Machine-learning estimates, not calculations

At the estimated r2SCAN+rVV10 level, hexagonal MoSe$_{2}$(0001)/cubic Ar(100) shows a work of separation of 0.15 J/m².